Estimates for ideal, clean interfaces

LiPd(10-10)/Zr3Te(101) / surrogate r²SCAN+rVV10 / work of interfacial separation: 3.1 J/m2